Estimated by a model fitted to DFT

crystal & functional & remark & work of separation [J/m²] \\
\hline
Pt(111) (Fm-3m) on Ni$_2$B(101) (I4/mcm) & ML-estimated r2SCAN+rVV10 & - & 4.4 \\
NdTe(100) (Fm-3m) on NaF(100) (Fm-3m) & ML-estimated r2SCAN+rVV10 & this method failed a lab check: work of separation & 0.42 \\